Surrogate-model predictions for materials that may not exist (not first-principles results):

ML-DFT-r2SCAN gives ZrMnCoGa (F4̄3m, #216) a Young's modulus of 107 GPa.
ML-DFT-r2SCAN predicts that CsNdW2O8 (C2/c) has an electron Frohlich coupling of 6.
ML-DFT-r2SCAN gives CaPd9In2 (P4/mmm) a unscreened plasma energy of free electrons of 3.8 eV.
ML-r2SCAN+rVV10 gives an Os(0001) coating on BeAl₂O₄(100) (olivine structure) (remark: this method failed a lab check) a contact angle of 125 degrees.
ML-DFT-r2SCAN predicts that RhGa₂Mg (Cmcm, #63) has a lowest plasma frequency of 3.7 eV.
ML-DFT-r2SCAN predicts that Pd₃Al₂P₂ (R3̄m, #166) has a resistivity times mean free path along best axis of 17 ×10⁻¹⁶ Ω m².
ML-DFT-r2SCAN gives Y₂PtPdAl₄ (P4/mnc, #128) a resistivity times mean free path along best axis of 13 ×10⁻¹⁶ Ω m².
ML-DFT-r2SCAN gives Na₆WN₄ (P1, #1) a highest phonon frequency of 865 cm-1.